{"formula": "triclinic C11H14N4O2", "sg": "P1, No. 1", "xc": "ML-r2SCAN", "ionic permittivity": 1.04}
{"formula": "AgScTe2", "sg": "I-42d", "xc": "ML-r²SCAN and r²SCAN+rVV10", "ionic permittivity": 2.35}
{"formula": "monoclinic Mg2BeZn3O6", "sg": "C2/c, No. 15", "xc": "ML-r2SCAN", "ionic permittivity": 6.2}
{"formula": "orthorhombic K2PdO2", "sg": "Imm2, No. 44", "xc": "ML-r²SCAN and HSE06", "ionic permittivity": 4.05}